* Lu(0001) (P6_3/mmc)/Sm(0001) (P6_3/mmc): ML-r²SCAN+rVV10 shortest distance across 3.27 Å